Surrogate-model predictions

formula	functional	remark	work of separation [J/m²]
cubic AuZn(100)/SiC(100) [F$\bar{4}$3m]	estimated r²SCAN+rVV10	this method failed a lab check: work of separation	4.2
cubic NiMnSb(110)/orthorhombic BiInO$_3$(100)	estimated r²SCAN+rVV10	this method failed a lab check: work of separation	2